In2Te5 in Cc by ML-r2SCAN+rVV10 and r2SCAN => abs(dh) 14.70 pC/N
ordered YZr0.5Ti0.5Ir in Ibam by ML-r2SCAN meta-GGA => ρ_calc 8.96 g/cm³